Rough figures, taken from calculations and perturbed at random

A Mg atom occupying a Ti site paired with substitutional Mg on the Ti sublattice in rutile TiO2 was studied in approximate HSE06 (remark: sensitive to the host's soft mode; the host may rearrange around Mg_Ti–Mg_Ti(0)), where its binding energy for all-neutral constituents equals 0.71 eV.
Ge on Ga's site next to interstitial H in β-Ga2O3 was studied in approximate HSE06, where its energy released by the reaction Ge_Ga(+1) + H_i(+1) + 2 e⁻ → Ge_Ga–H_i(0) equals 0.88 eV.
Within approximate HSE06, Y on the Zr sublattice and Hf substituting for Zr on neighbouring sites in monoclinic ZrO2 (remark: the host may rearrange around Y_Zr(+1)) is found to have a binding energy (Fermi level at the host's own trapped hole's level) of 0.02 eV.
The Mg_Al-O_N pair in wurtzite AlN in P63mc was studied in approximate HSE06, where its energy lowering upon pairing, Mg_Al(-1) + O_N(+1) → Mg_Al–O_N(0) equals 0.95 eV.
A N interstitial beside a H atom at an interstitial site in wurtzite GaN was studied in approximate HSE06, where its binding energy with pair and constituents neutral equals 3.5 eV.
Calcium at a hafnium site paired with an indium atom occupying a hafnium site in monoclinic HfO2 in P21/c was studied in approximate HSE06 (remark: the host may rearrange around Ca_Hf–In_Hf(0); the host may rearrange around Ca_Hf(0)), where its fixed-charge binding energy (q = 0) equals 1.33 eV.
A vacancy of Mg next to interstitial H in MgO in Fm-3m was studied in approximate HSE06, where its defect-pair binding energy for v_Mg(-1) + H_i(+1) → v_Mg–H_i(0) equals 2.27 eV.
Within approximate HSE06, the 1NN complex of La substituting for Ca with a single F interstitial in cubic CaF2 is found to have a pair binding energy for a Fermi level at mid-gap of 0.95 eV.
The N_O-Si_Al complex in α-Al2O3 was studied in approximate HSE06 (remark: some electrons of Si_Al(-3) may be the host's own), where its binding energy with the Fermi level at the conduction band's bottom equals -0.33 eV.
Within approximate HSE06, a S atom occupying a C site paired with Sc on the Si site in 4H-SiC is found to have a binding energy when E_F lies at mid-gap of 1.73 eV.
A single C atom replacing O paired with Hf occupying one Si site at nearest-neighbour distance in α-quartz SiO2 was studied in approximate HSE06 (remark: C_O–Hf_Si(-1) has rearranged away from the named sites), where its binding energy for C_O(-1) + Hf_Si(0) → C_O–Hf_Si(-1) equals 0.46 eV.
A single Zn atom replacing In and Zr on the In sublattice side by side in bixbyite In2O3 was studied in approximate HSE06, where its E_B (neutral) equals 2.21 eV.
A complex of nitrogen replacing an oxygen atom and a vacancy on the oxygen site in Hf0.5Zr0.5O2 in hafnia's polar orthorhombic form, with Hf and Zr in alternate (001) planes was studied in approximate HSE06 (remark: a level of N_O–v_O may be missing), where its fixed-charge binding energy for N_O(-1) + v_O(-2) → N_O–v_O(-3) equals 0.05 eV.
Within approximate HSE06, Al occupying one Si site and one Hf atom in place of a host Si atom on neighbouring sites in beta-Si3N4 in P63/m (remark: some electrons of Al_Si–Hf_Si(-2) may be the host's own) is found to have a binding energy (positive if they attract) (Al_Si(-1) + Hf_Si(-1) → Al_Si–Hf_Si(-2)) of -0.44 eV.
Within approximate HSE06, the nearest-neighbour pair of the S_Ge substitutional defect and O at an interstitial site in diamond-cubic Ge is found to have a pair binding energy at total charge +2 of 0.42 eV.
The nearest-neighbour pair of Sn on the Ga sublattice and Li at a site normally held by Zn in InGaZnO4 in P2/m (an ordered alloy) was studied in approximate HSE06, where its binding energy for Li_Zn(+1) + Sn_Ga(+1) → Li_Zn–Sn_Ga(+2) equals -0.29 eV.
Within approximate HSE06, a nearest-neighbor pair of Si replacing a Zn atom and F replacing an O atom in wurtzite ZnO in P63mc is found to have a binding energy of the +3 complex of -1.33 eV.
Sb on Ge's site next to Si on Ge's site in rutile GeO2 was studied in approximate HSE06, where its binding energy, neutral complex from neutral partners equals -0.34 eV.
Within approximate HSE06, the Cl_Se-Cl_Se complex in zinc-blende ZnSe in F-43m (remark: the host may rearrange around Cl_Se–Cl_Se(0)) is found to have a neutral-state association energy of 0.18 eV.
The first-neighbour pair formed by the Sb-on-Sn substitution and a vacant Sn site in rutile SnO2 in P42/mnm was studied in approximate HSE06 (remark: the host may rearrange around Sb_Sn–v_Sn(0); Sb_Sn–v_Sn can rearrange into a lower defect; v_Sn(0) can rearrange into a lower defect; the host may rearrange around v_Sn(0); v_Sn can rearrange into a lower defect), where its neutral complex dissociation energy equals 1.71 eV.